These calculated values have been blurred a little, so none is exact

Within approximate DFT-HSE06, a complex of F replacing O and B replacing Mg in B1 MgO (remark: B_Mg–F_O can rearrange into a lower defect) is found to have an E$_{bind}$ (energy cost of separating the pair) for $\mathrm{B_{Mg}}^{0}$ + $\mathrm{F_{O}}^{+}$ → ($\mathrm{B_{Mg}}$-$\mathrm{F_{O}}$)$^{+}$ of 0.87 eV.